Properties predicted by machine learning for possibly hypothetical materials.

With ML-HSE, we obtain for hexagonal In3Ta3O6(BO3)2 (P-62m) a predicted energy gap of 1.99 eV. Calculations on tetragonal NaCu2VSe4 (P-42m) with ML-r2SCAN and r2SCAN+rVV10 yield an electronic dielectric constant of 5.88. Calculations on monoclinic Be13H17BrO5S (P2_1) with ML-r2SCAN+rVV10 yield an effective mass of electrons of 1.17 m_e. With ML-r2SCAN+rVV10, we obtain for the (2 0 1) tetragonal calcium zirconate surface (I4/mcm) an ionization energy of 5.87 eV. With ML-DD-RSH-CAM, we obtain for a vacant S site in monoclinic Fr2VSe2S (C2/m) (remark: further charges may be stable) an acceptor ionization energy (-1/0) of 2.77 eV. Calculations on the Ga2AsP(001)–HfRh3 interface with ML-r2SCAN with HSE06 band edges (remark: this method failed a lab check) yield an Ec − EF at the interface of 0.99 eV. Calculations on monoclinic ordered Na0.5Li0.5MgCl3 (C2/c) with ML-r2SCAN+rVV10 yield a hole effective mass of 4.7 m_e. Calculations on a-ZrO2 with a crystalline AlOs metal gate, interfacial oxygen 4.5 nm⁻² with ML-r²SCAN (remark: a learned potential made the glass; this method failed a lab check) yield a WF_eff of 4.13 eV. Calculations on a-Al2O3 with an In3Ta metal gate with ML-r²SCAN (remark: a learned potential made the glass; this method failed a lab check) yield a WF_eff of 4.11 eV. Calculations on Al0.0625Ga0.9375As0.375P0.625/In0.125Ga0.875As0.3125P0.6875 on GaAs(001) with ML-HSE06 + SOC (remark: this method failed a lab check) yield an Ev(Al0.0625Ga0.9375As0.375P0.625) - Ev(In0.125Ga0.875As0.3125P0.6875) of 0.02 eV. Calculations on the interface between Au(001) and GeO2(110) (rutile type) with ML-r2SCAN+rVV10 with HSE06 band edges yield an Ec − EF at the interface of 0.50 eV. With ML-r2SCAN+rVV10, we obtain for amorphous 59TiO2-41MgO (mol%) (remark: a learned potential made the glass) an energy of formation ΔEf of -3.21 eV atom⁻¹.